ML estimates (not first-principles results):

When a (101)-oriented surface of AgScHfS4 [Imma, No. 74] is calculated with an ML model of the study of adsorption in HSE06+D4 (starting from r2SCAN's structures), the CO adsorption energy (HSE06+D4) is -0.85 eV.

We ran ML-r2SCAN+rVV10 with HSE06 band edges on ZrCoBi(110) (F-43m) contacted by CuAu(101) (P4/mmm) (remark: this method failed a lab check) and found that its ΦBn is 0.53 eV.

When BNi2Ga in contact with GaN(10-10) is calculated with ML-r2SCAN with HSE06 band edges (remark: this method failed a lab check), the ΦBn is 0.92 eV.

We ran ML-r2SCAN+rVV10 with HSE06 band edges on the Gd(Cd) defect in Cu2CdSiTe2Se2 [Fmm2, No. 42] (Δμ at the growth limit of lowest defect ΔHf) (remark: further charges may be stable) and found that its midgap formation energy is 1.39 eV.

When amorphous lanthanum yttrium silicon oxide (La0.8Y0.14Si0.06O1.53) is calculated with ML-r²SCAN (remark: a learned potential made the glass), the low-frequency dielectric constant is 24.5.

When amorphous aluminum zinc oxide (Al0.83Zn0.17O1.415) is calculated with ML-r2SCAN+rVV10 (remark: a learned potential made the glass), the formation energy per atom is -2.99 eV atom⁻¹.

When a (100)-oriented surface of Ca8Au2Zn [Cm, No. 8] is calculated with ML-r²SCAN, the work function is 2.74 eV.

We ran ML-r²SCAN on amorphous SiO2/HfO2 with an oxide layer of 75% Be and 25% Rb (remark: a learned potential made the glass; this method failed a lab check; the HfO2 is largely crystalline) and found that its ΔVT is -0.564 V.